crystal & symmetry & system & theory & remark & result \\
\hline
SrMo$_{3}$O$_{10}$ & P2$_{1}$/c, no. 14 & - & ML-r²SCANh & - & predicted E$_{gap}$ 3.63 eV \\
VMoGe$_{4}$ & Pcc2, no. 27 & - & ML-r²SCAN & - & compression modulus 148 GPa \\
Hf$_{2}$GeO$_{6}$ & I4$_{1}$/a, no. 88 & (112) slab & ML-r²SCAN+rVV10 & - & surface formation energy 1.74 J/m^2 \\
SmLa$_{3}$S$_{6}$ & P2$_{1}$/m, no. 11 & - & ML-HSE & - & high-frequency dielectric constant 5.96 \\
ML ZrNCl/IrTe$_{2}$ & - & - & ML-r²SCAN+rVV10 & - & ideal work of separation (unrelaxed) 0.22 J/m^2 \\
Nb$_{3}$InCu$_{8}$Sb$_{8}$ & P2$_{1}$, no. 4 & (001) slab & ML-r²SCAN & - & adsorption energy of H$_{2}$O calculated with the r²SCAN functional -0.60 eV \\
Te$_{64}$Si$_{30}$Ga$_{6}$ glass & - & - & ML-r²SCAN+D3 & a learned potential made the glass & formation energy per atom (ΔE$_{f}$) -0.03 eV atom⁻¹ \\
amorphous Si51Mg35Sr14 oxide & - & - & ML-r²SCAN & a learned potential made the glass & formation energy per atom (ΔE$_{f}$) -3.01 eV atom⁻¹ \\
DyTb$_{2}$VFe$_{8}$Si$_{4}$C$_{4}$ & C2/c, no. 15 & - & ML-r²SCAN & - & compression modulus 149 GPa \\
Y$_{2}$SnGe & Cmcm, no. 63 & - & ML-r²SCAN & - & ΔE$_{f}$ -0.92 eV atom⁻¹ \\
interface of GaP$_{0.625}$As$_{0.375}$ with GaSb$_{0.25}$As$_{0.75}$, pseudomorphic on GaAs(110) & - & - & ML-HSE06 with spin–orbit coupling & this method failed a lab check & VBO (GaAs$_{0.375}$P$_{0.625}$ relative to GaAs$_{0.75}$Sb$_{0.25}$) -0.60 eV \\
Fm-3m MgO(100) on I-42d AgInSe2(110) & - & - & ML-r²SCAN+rVV10 & this method failed a lab check & ideal work of separation (W$_{sep}$) 0.34 J/m^2 \\
Pt(111) [Fm-3m] on a CuBS$_{2}$(101) [I-42d] substrate, coincidence cell 2 & - & - & ML-r²SCAN+rVV10 & this method failed a lab check & ideal work of separation (W$_{sep}$) 1.99 J/m^2 \\
In$_{2}$WO$_{6}$ & P2$_{1}$2$_{1}$2$_{1}$, no. 19 & hydrogen interstitial (H$_\text{i}$) & an ML model of the study of a defect (r²SCAN, against HSE06's band edges) & further charges may be stable & energy of formation of the defect with the Fermi energy at the gap centre, in the growth limit that favours it -0.49 eV \\
Li2BeGeO4 & C2221 & - & ML-r²SCAN+rVV10 & - & effective mass of electrons 0.54 mₑ \\
GaTi$_{2}$Nb$_{3}$O$_{13}$ & P2/m, no. 10 & - & ML-HSE06, on the structure from r²SCAN & - & high-frequency dielectric constant (HSE06) 5.17 \\